{"formula": "orthorhombic Ag6 O11 Ti1 Tl1", "sg": "#42", "xc": "ML-r2SCAN", "best-axis ρλ [×10⁻¹⁶ Ω m²]": 31.6}
{"formula": "orthorhombic Al1 Ba1 O9 Rh2 Sr2", "sg": "#65", "xc": "ML-r²SCAN+U", "best-axis ρλ [×10⁻¹⁶ Ω m²]": 27.6}
{"formula": "rhombohedral Cu2 Ni1 Sn2", "sg": "#148", "xc": "ML-r2SCAN", "best-axis ρλ [×10⁻¹⁶ Ω m²]": 12.6}
{"formula": "tetragonal Ni2 Sc5 Te1", "sg": "#140", "xc": "ML-r2SCAN", "best-axis ρλ [×10⁻¹⁶ Ω m²]": 24.9}
{"formula": "rhombohedral Bi3 Ga2 Pt2", "sg": "#166", "xc": "ML-r2SCAN", "best-axis ρλ [×10⁻¹⁶ Ω m²]": 16.8}
{"formula": "V3Au2Al", "sg": "P4/mmm", "xc": "ML-r2SCAN", "best-axis ρλ [×10⁻¹⁶ Ω m²]": 11.9}
{"formula": "tetragonal C1 Ga3 In1 Li4 N3 Sr8", "sg": "#99", "xc": "ML-r2SCAN", "best-axis ρλ [×10⁻¹⁶ Ω m²]": 32.5}
{"formula": "rhombohedral Cr1 Se6 V3", "sg": "#146", "xc": "ML-r2SCAN", "best-axis ρλ [×10⁻¹⁶ Ω m²]": 95}